Surrogate-model predictions for known or invented materials (not simulated directly):

According to ML-DFT (r2SCAN), Sr2GeO4 [No. 164] has a shear modulus of 30.6 GPa. According to ML-r²SCAN+U, Li2ZrBr6 [P-3m1] (remark: without LO-TO splitting) has a highest zone-center phonon of 307 cm-1. According to ML-r²SCAN+rVV10, BaAu2GeSe3S [No. 1] has a hole mass of 0.45 m_e. According to ML-RPBE, the (10-12) surface of Hg3UF6 [P-31m] has an adsorption energy of H by RPBE of 0.19 eV. According to ML-HSE06+SOC, the In0.125Al0.875As0.3125P0.6875–GaAs1−xPx (x = 0.1875) heterointerface on a (001) GaAs substrate (remark: this method failed a lab check) has a hole barrier from the first layer into the second of -0.69 eV. At the ML-r²SCAN+U+rVV10 level, CoBr2 [No. 137] shows a hole mass of 2.77 m_e. At the ML-DFT (r2SCAN) level, iron in molybdenum at 550 K shows a free energy of segregation to grain boundaries of -0.64 eV. At the ML-DFT (r2SCAN) level, the (001) surface of K2AcPuS4 [P2/m] shows an ionization potential of 2.03 eV. At the ML-DFT (r2SCAN) level, the Ag2Pd4GaP3(001) surface [No. 99] shows an adsorption energy of COOH by r2SCAN of -0.61 eV. At the ML-DFT (r2SCAN) level, AuZn on 3C-SiC(110) shows an interface energy of 2.02 J/m². According to ML-r²SCAN+rVV10, the BiTe(10-11) surface [No. 166] has a work function of 4.58 eV. According to ML-r²SCAN with HSE06 band edges, the S vacancy in AgGaSeS [No. 24] (remark: further charges may be stable) has a transition level above valence band (0/-1) of 1.54 eV. At the ML-r²SCAN+rVV10 level, a-Te21.3Ti12O66.7 (remark: a learned potential made the glass) shows a Young's modulus of 58 GPa. At the ML-r²SCAN+rVV10 with HSE06 band edges level, Ta2Se/ZrSe2 monolayer (remark: this method failed a lab check) shows an electron barrier of 0.21 eV. According to ML-DFT (r2SCAN), Ra2ErO3Cl [No. 129] has a hole mass of 2.03 m_e. At the ML-DFT (r2SCAN) level, the CuTa3S6(10-10) surface [No. 182] shows a surface energy of 1.12 J/m2.